| Compound | Symmetry | Case | Functional | Remark | Result |
|---|---|---|---|---|---|
| Na8OBr3Cl3 | R-3m | - | ML-r²SCAN | - | effective mass of electrons 0.4 m0 |
| Sc3BeSb9TeSe18 | P-1 | - | ML-r2SCAN+rVV10 | without LO-TO splitting | ω_max(Γ) 449 1/cm |
| potassium contact on AlGaN2(000-1) | - | - | ML-r2SCAN with HSE06 band edges | this method failed a lab check | electron Schottky barrier 3.3 eV |
| Ca2HoTaO6(10-1) surface | P21/c | from the bulk band edges | ML-HSE06 | 4f levels left out | valence band maximum below the vacuum level 7.1 eV |